# Learned estimates of DFT results for real and hypothetical materials (not calculations)

When Mg8LiGe4 in Pm-3m, #221 is calculated with ML-r²SCAN+rVV10, the estimated band gap is 0.00 eV.